Crystal; Space group; System; Method; Ionization energy [eV]
ZrTi3O8; C222; (101) surface; ML-r2SCAN+rVV10; 7.2
Na2TcI6; R-3; (11-20) surface; ML-r2SCAN+rVV10; 6.3
As1 La1 Te3(100) slab; Pna21; -; ML-r2SCAN; 5.0
Ba2 Hf1 Se4(110) slab; Pbam; -; ML-r2SCAN+rVV10; 3.6
PO; Pmmn; (101) surface; ML-r2SCAN+U+rVV10; 5.8
zinc germanium arsenide(111) slab; Pca21; -; ML-r2SCAN; 5.1
Si3AsS2; Pmma; (100) surface; ML-r2SCAN; 5.2
Al2 Ga1 N3(11-20) slab; P61; -; ML-r2SCAN; 5.8
B2 Hg1 O4(010) slab; Pccn; -; ML-r2SCAN; 7.2
Cl10 Gd6 Rh1(1-10) slab; P-1; -; ML-r2SCAN; 3.9
Ac2 Li1 O4 Rb1(111) slab; Cmcm; -; ML-r2SCAN; 3.6
ordered Ga0.2Al0.8P(130) slab; Cmc21; -; ML-r2SCAN+rVV10; 5.9